Machine-learning estimates, not calculations

When migration of interstitial Co in AlAs [F-43m] (zinc-blende, charge +1) is calculated with surrogate r2SCAN, the activation energy for migration is 0.61 eV.
We ran surrogate HSE06 on vanadium interstitial migration in HfO2 (hafnium oxide) [P21/c] (monoclinic, q=0) and found that its migration barrier is 2.61 eV.
When interstitial B atoms in the 0 charge state in Si3N4 [P63/m] (β-phase) is calculated with ML-estimated r2SCAN, the migration barrier is 1 eV.
When W migration by the interstitial mechanism in SiC [F-43m] (3C, charge +2) is calculated with surrogate r2SCAN, the migration enthalpy is 1.92 eV.
We ran ML-HSE06 on P in interstitial configuration in the +3 charge state in TiO2 (rutile) and found that its energy barrier for diffusion (excluding formation) is 1.28 eV.
When Re migration by the interstitial mechanism in YOF [R-3m] (rhombohedral, charge +3) is calculated with surrogate HSE06, the energy barrier for diffusion (excluding formation) is 1.8 eV.
We ran ML-estimated r2SCAN on the +1 state of P(Se) diffusing via V(Se) in ZnSe [F-43m] (zinc-blende) and found that its rate-limiting migration barrier is 1.73 eV.
We ran ML-r2SCAN on Sn(Ni) diffusing via V(Ni) in NiSi2 (fluorite-type) and found that its kinetic barrier to long-range diffusion is 3.59 eV.
We ran surrogate HSE06 on H_int [+1] in MoS2 [P63/mmc] (bulk 2H) and found that its migration barrier is 0.4 eV.
We ran ML-estimated r2SCAN on mobile interstitial Si in the -2 charge state in wurtzite AlN and found that its migration energy is 1.45 eV.
We ran ML-estimated r2SCAN on Ni migration by the interstitial mechanism in Ga2O3 [C2/m] (β-phase, charge 0) and found that its rate-limiting migration barrier is 0.36 eV.
We ran ML-predicted HSE06 on Bi(i) carrying total charge +3 in BeO (wurtzite) and found that its diffusion barrier is 2.42 eV.